Estimates for ideal, clean interfaces

the hexagonal C(0001)/Nd$_{2}$O$_{2}$Te(103) interface was studied in estimated r²SCAN+rVV10 (remark: this method failed a lab check: work of separation), where its work of separation equals 0.3 J/m².

P6/mmm CoSn(10-10) on Fm-3m Cu(110) was studied in estimated r²SCAN+rVV10, where its work of separation equals 2.6 J/m².